Estimates from a network trained on simulations for known or invented materials (not calculations).

ML-r²SCAN+rVV10 gives a-Ge77C23 (density 1.514 g/cm³) (remark: a learned potential made the glass) a mean bond length of 2.294 Å.
ML-DFT-r2SCAN gives Pd8Ag9ZrBa3 in P4/mmm an interband ε2 (1.25 eV) of 23.2.
ML-r²SCAN+rVV10 predicts that AlRhBa2Si2 in P-4m2 has an elastic constant (C33) of 28 GPa.
ML-DFT-r2SCAN predicts that GeYAsS in R3m has an elastic constant (C12) of 38 GPa.
ML-DFT-r2SCAN gives Sc4Pt2RuIn in R-3m a reflectance (550 nm) of 38.7 %.
ML-r²SCAN+rVV10 and r²SCAN predicts that ZnAl4P4S in P2 has a strongest infrared line of 448 cm-1.
ML-r²SCAN+rVV10 gives Ru8Ag4La4Se15S5 in P4/mmm a density of 6.96 g/cm³.
ML-DFT-r2SCAN predicts that CrPt8 in I4/mmm has a mean interband ε2 from 800 to 2500 nm of 58.1.
ML-r²SCAN+rVV10 predicts that KCs2SbCl6 in P2_1/c has a distance to the next valence band of 0.001 eV.
ML-DFT-r2SCAN predicts that Sr4MgSn8GeIr6 in P-4m2 has a volume of 22.9 Å³ per atom.
ML-r²SCAN+U predicts that VK3F6 in Pna2_1 has a transverse sound speed of 2.38 km/s.
ML-DFT-r2SCAN predicts that Rh2LiTi in P4/mmm has a reflectance (633 nm) of 54.7 %.
ML-DFT-r2SCAN gives ZnRu4Mg3 in R-3m a highest plasma frequency of 5.18 eV.
ML-DFT-r2SCAN predicts that SrGeF6 in R-3m (T = 300 K) has a tunnelling percent of conductivity of 18.3.
ML-DFT-r2SCAN predicts that Cu2Nb5Ta5S20 in P3m1 (remark: probably metallic, and in good metals electrons carry most of the heat) has a minimum lattice thermal conductivity of 0.686 W/(m K).
ML-r²SCAN+rVV10 predicts that Cd3Zn5Mg2Se10 in P-1 has a zero point energy of 27.9 meV/atom.
ML-DFT-r2SCAN gives K2GeS6O21 in P-3 (T = 300 K) a heat capacity weighted anharmonic linewidth percent of frequency of 4.51.
ML-DFT-r2SCAN predicts that Pt2HfZrAs4 in P2/m has a highest plasma frequency of 4.60 eV.
ML-DFT-r2SCAN gives BaNbSbO6 in P-31c (at 300 K) a frequency below which heat is carried (90%) of 201 cm-1.
ML-DFT-r2SCAN predicts that In6Ta2Mg6Ca21 in I4/mmm has a plasmonic quality −ε1/ε2 at 633 nm of 0.71.
ML-DFT-r2SCAN gives Tl5Pd3Rh2F23 in P212121 a distance to the next valence band of 0.000 eV.
ML-DFT-r2SCAN gives Zn23Ga in Pm-3n a longitudinal sound speed of 4.35 km/s.
ML-DFT-r2SCAN gives Ir2Ag2NiCoSc2 in R-3m a colour CIELAB (L*) of 80.0.
ML-DFT-r2SCAN gives Ag2Zr3Hf in P4mm a reflectance (dip in reflectance) of 54.5 %.
ML-DFT-r2SCAN gives BiPd9Ca2 in P4/mmm an elastic constant (C12) of 103 GPa.
ML-DFT-r2SCAN predicts that Ba2Si3Sb in Pmm2 has a colour CIELAB (L*) of 67.3.
ML-DFT-r2SCAN gives Fe5Se3 in I4/mcm a net magnetic moment of 0.138 μB per atom.
ML-DD-r²SCANH with spin-orbit coupling predicts that InBaSe2F in P2_1 has an excess of the least direct gap over the band gap by DD-r2SCANH of 0.007 eV.
ML-DFT-r2SCAN predicts that BaAg2Au4 in I4/mmm has a Debye temperature of 161 K.
ML-r²SCAN+rVV10 gives C12H14CuP4O4 in Fdd2 a Poisson ratio of 0.313.
ML-HSE06 + spin-orbit coupling predicts that the Ge0.65625Si0.34375/Sn heterojunction on a (110) Si0.53125Ge0.46875 substrate has a predicted second layer's gap of 0.251 eV.
ML-r²SCAN+rVV10 with HSE06 band edges predicts that trigonal Se(10-10) deposited on cubic Rb2TeCl6(111) has a conduction offset (film less substrate) of -0.24 eV.